These calculated values have been blurred a little, so none is exact.

Estimated E_seg per defect for a Σ27(115) grain boundary in Cu with one vacancy at the loose site and one at the tight site (approximate r²SCAN (VASP, on a learned potential's structure, cutoff ev: 450, mesh ang: 32)): about -1.01 eV.
Approximate r²SCAN+rVV10 with HSE06 band edges puts the barrier height for electrons going from the bottom layer to the top layer for monolayer lanthanum oxychloride stacked on monolayer WSi2N4 at 0.85 eV.
For the binding energy of the complex for Ca_Hf^{0} + Sr_Hf^{-} -> (Ca_Hf-Sr_Hf)^{-} (positive = bound) for Ca on Hf's site next to Sr on Hf's site in monoclinic HfO2 (P21/c) (remark: the host may rearrange around Ca_Hf–Sr_Hf(-1); the host may rearrange around Ca_Hf(0)), the approximate PBE0 value is 1.03 eV.
[approximate r²SCAN] The (2-/0) thermodynamic transition level above the valence band edge for the Na-Na pair (Na_Cd–Na_Cd) in zinc blende CdTe (F-43m, no. 216) (remark: a lower state of Na_Cd–Na_Cd(0) may be missing) is about 0.32 eV.
The value we adopt for the approximate r²SCAN+rVV10 work of adhesion W_adh for rigid separation of monolayer PtTe2 on Ti(0001) is 2.90 J/m^2.
For interfacial Se occupying As or P lattice sites in the In0.5Ga0.5As/InP(001) heterostructure (areal density 1.43 × 10¹⁴ cm⁻²), the approximate r²SCAN dopant energy in bulk In0.5Ga0.5As relative to bulk InP is -0.19 eV.
With exchange and correlation described by approximate HSE06 (VASP, unrelaxed), the ΔE_seg (bulk reference) for wide sample 5 of the Si/amorphous Ti0.50Si0.50 junction with Si replaced by As at site 11 of the film (coordination shell of 4 Ti and 3 Si) is -0.6 eV.
The value we adopt for the approximate HSE06 3D migration barrier of As migration by the vacancy mechanism in InP (F-43m, zinc-blende, on P's site, paired with a vacancy of P, charge -1) is about 2.06 eV.
This section concerns AlP0.6875As0.3125/aluminum phosphide, coherently strained to (001)-oriented GaAs, whose barrier height for holes going from the first layer to the second layer in approximate HSE06+SOC is 0.03 eV.
System: the cubic calcium oxide (100)/orthorhombic ScAlN2(010) [wurtzite (10-10)] heterojunction; functional: approximate r²SCAN+rVV10 with HSE06 band edges; barrier height for holes going from the film to the substrate: -0.8 eV.
Result for monolayer InSe on Ti2CCl2, approximate r²SCAN+rVV10 level, work of adhesion W_adh for rigid separation: 0.60 J/m^2.
The change in the band discontinuities (Si0.75Ge0.25 minus silicon) for tin occupying Ge or Si lattice sites at the interface of Si0.75Ge0.25 on (110)-oriented silicon (areal density 1.19 × 10¹⁴ cm⁻²) (remark: the alloy is an ordered stand-in), according to approximate HSE06, is about 0.0 eV.
What does approximate HSE06 give for the metastable (-/0) thermodynamic transition level below the conduction band edge of the vacancy-vacancy pair (V_In–V_O) in c-In2O3? about 1.5 eV.
